Rough figures, taken from calculations and perturbed at random

| Crystal | Space group | Case | Method | Remark | Result |
|---|---|---|---|---|---|
| indium phosphide | - | phosphorus-site nitrogen paired with indium-site magnesium | approximate HSE06 hybrid DFT | - | complex binding energy for Mg_In^- + N_P^0 ⇌ (Mg_In–N_P)^- (> 0 is attractive) 0.39 eV |
| rutile TiO2 | P42/mnm | Al on Ti's site next to interstitial H | approximate HSE06 hybrid DFT | sensitive to the host's soft mode | complex binding energy for Al_Ti^- + H_i^0 ⇌ (Al_Ti–H_i)^- (> 0 is attractive) 0.57 eV |
| carbon | Fd-3m, no. 227 | magnesium on a lattice site paired with boron on a lattice site | approximate HSE06 hybrid DFT | - | complex binding energy for B_C^- + Mg_C^- ⇌ (B_C–Mg_C)^2- (> 0 is attractive) -1.34 eV |
| HZO | Pc, no. 7 | oxygen vacancy paired with zirconium-site lanthanum, an ordered alloy | approximate HSE06 hybrid DFT | - | complex binding energy for La_Zr^- + V_O^0 ⇌ (La_Zr–V_O)^- (> 0 is attractive) 0.04 eV |
| cubic yttrium oxide | Ia-3, no. 206 | yttrium vacancy paired with yttrium-site calcium | approximate HSE06 hybrid DFT | - | complex binding energy for Ca_Y^- + V_Y^2- ⇌ (Ca_Y–V_Y)^3- (> 0 is attractive) -0.44 eV |
| monoclinic hafnium oxide | - | hafnium-site strontium paired with hafnium-site aluminum | approximate HSE06 hybrid DFT | the host may rearrange around Al_Hf–Sr_Hf(0); the host may rearrange around Sr_Hf(0) | complex binding energy for Al_Hf^0 + Sr_Hf^0 ⇌ (Al_Hf–Sr_Hf)^0 (> 0 is attractive) 1.54 eV |
| IGZO | P2/m, no. 10 | indium-site tin paired with indium-site tin, an ordered alloy | approximate HSE06 hybrid DFT | - | complex binding energy for E_F at the VBM (> 0 is attractive) -0.53 eV |
| wurtzite AlN | P63mc | B on Al's site next to B on Al's site | approximate HSE06 hybrid DFT | - | complex binding energy for B_Al^0 + B_Al^+ ⇌ (B_Al–B_Al)^+ (> 0 is attractive) 0.82 eV |
| 4H-silicon carbide | P63mc, no. 186 | carbon-site nitrogen paired with carbon-site nitrogen | approximate HSE06 hybrid DFT | - | complex binding energy for N_C^+ + N_C^+ + 2 e⁻ ⇌ (N_C–N_C)^0 (> 0 is attractive) 0.33 eV |
| monoclinic gallium oxide | - | interstitial lithium paired with gallium-site beryllium | approximate HSE06 hybrid DFT | - | complex binding energy for neutral defects (> 0 is attractive) 4.22 eV |
| disilicon dinitride oxide | Cmc21, no. 36 | interstitial hydrogen paired with silicon-site phosphorus | approximate HSE06 hybrid DFT | - | complex binding energy for neutral defects (> 0 is attractive) 3.59 eV |
| bixbyite indium oxide | Ia-3, no. 206 | interstitial hydrogen paired with indium-site tungsten | approximate HSE06 hybrid DFT | - | complex binding energy for E_F at midgap (> 0 is attractive) -1.25 eV |
| wurtzite ZnO | P63mc | Ag on Zn's site next to Sn on Zn's site | approximate HSE06 hybrid DFT | - | complex binding energy for Ag_Zn^- + Sn_Zn^2+ ⇌ (Ag_Zn–Sn_Zn)^+ (> 0 is attractive) 1.16 eV |
| wurtzite GaN | P63mc | Mn on Ga's site next to a vacancy of Ga | approximate HSE06 hybrid DFT | - | complex binding energy for Mn_Ga^+ + V_Ga^+ ⇌ (Mn_Ga–V_Ga)^2+ (> 0 is attractive) 0.77 eV |
| low quartz (silica) | - | silicon-site phosphorus paired with oxygen-site nitrogen | approximate HSE06 hybrid DFT | the host may rearrange around N_O–P_Si(-2) | complex binding energy for N_O^- + P_Si^- ⇌ (N_O–P_Si)^2- (> 0 is attractive) -0.08 eV |
| cubic boron nitride | - | boron vacancy paired with boron-site silicon | approximate HSE06 hybrid DFT | - | complex binding energy for E_F at midgap (> 0 is attractive) 2.07 eV |
| β-silicon nitride | P63/m, no. 176 | silicon-site titanium paired with silicon-site germanium | approximate HSE06 hybrid DFT | - | complex binding energy for Ge_Si^0 + Ti_Si^0 ⇌ (Ge_Si–Ti_Si)^0 (> 0 is attractive) -0.05 eV |
| zinc-blende SiGe | - | interstitial oxygen paired with the germanium vacancy, an ordered alloy | approximate HSE06 hybrid DFT | v_Ge–O_i(-2) can rearrange into a lower defect; the host may rearrange around v_Ge–O_i(-2); v_Ge–O_i can rearrange into a lower defect; v_Ge(-3) can rearrange into a lower defect | complex binding energy for E_F at the CBM (> 0 is attractive) 2.28 eV |
| silicon | - | tin on a lattice site paired with arsenic on a lattice site | approximate HSE06 hybrid DFT | - | complex binding energy for E_F at the CBM (> 0 is attractive) 0.53 eV |
| 2H-molybdenum disulfide | - | molybdenum-site tungsten paired with sulfur-site selenium | approximate HSE06 hybrid DFT | - | complex binding energy for E_F at the VBM (> 0 is attractive) -0.15 eV |
| cubic scandium oxide | - | interstitial hydrogen paired with oxygen-site nitrogen | approximate HSE06 hybrid DFT | N_O–H_i(+5) may not be converged | complex binding energy for N_O^4+ + H_i^+ ⇌ (N_O–H_i)^5+ (> 0 is attractive) -0.96 eV |
| rhombohedral perovskite lanthanum aluminate | - | aluminum-site silicon paired with aluminum-site hafnium | approximate HSE06 hybrid DFT | - | complex binding energy for Hf_Al^+ + Si_Al^+ ⇌ (Hf_Al–Si_Al)^2+ (> 0 is attractive) -0.24 eV |
| alpha-quartz germanium dioxide | - | interstitial hydrogen paired with germanium-site phosphorus | approximate HSE06 hybrid DFT | the host may rearrange around P_Ge–H_i(0) | complex binding energy for neutral defects (> 0 is attractive) 1.81 eV |
| α-Al2O3 | R-3c | C on O's site next to Hf on Al's site | approximate HSE06 hybrid DFT | - | complex binding energy for C_O^2+ + Hf_Al^+ ⇌ (C_O–Hf_Al)^3+ (> 0 is attractive) -0.6 eV |